Surrogate-model predictions

formula	functional	remark	work of separation W_sep [J/m²]
Fm-3m K2Te(110) on I-42d CdSnP2(110)	ML-estimated r²SCAN+rVV10	-	0.57
CrB(111) (Cmcm) on top of CoSn(202̄1) (P6/mmm)	ML-estimated r²SCAN+rVV10	-	3.31
AgCl(100) (Fm3̄m) on top of AlP(100) (F4̄3m)	ML-estimated r²SCAN+rVV10	-	1.32
Ru(0001) (P6₃/mmc) on top of Sc₂C(101̄0) (P3̄m1)	ML-estimated r²SCAN+rVV10	-	3.25
NaLuS₂(101̄4) (R3̄m) on top of K₂PdCl₄(111) (P4/mmm)	ML-estimated r²SCAN+rVV10	-	0.4
Th(111) (Fm3̄m) on top of Tm(101̄1) (P6₃/mmc)	ML-estimated r²SCAN+rVV10	-	2.29
I-42m Cu2ZnSiTe4(001) on I-42d MgSiAs2(001)	ML-estimated r²SCAN+rVV10	-	0.79
Dy(0001) (P6₃/mmc) on top of PtS(100) (P4₂/mmc)	ML-estimated r²SCAN+rVV10	this method failed a lab check: work of separation	3.96
YAg(111) (Pm3̄m) on top of AcCl₃(101̄0) (P6₃/m)	ML-estimated r²SCAN+rVV10	this method failed a lab check: work of separation	0.61
NiSb(0001) (P6₃/mmc) on top of ErMg(111) (Pm3̄m)	ML-estimated r²SCAN+rVV10	-	3.23
TiSi(001) (Pnma) on top of GdTaO₄(111̄) (P2/c)	ML-estimated r²SCAN+rVV10	this method failed a lab check: work of separation	1.41
CuZn(110) on LiNbO3(11−20) (lithium niobate structure)	ML-estimated r²SCAN+rVV10	this method failed a lab check: a work of adhesion's change between two substrates	0.74